compound	space group	theory	Q_LSP (−ε′/ε″) at 633 nm
Tl2Ba2ErSbSe2	P-4m2, no. 115	ML-DFT (r2SCAN)	0.1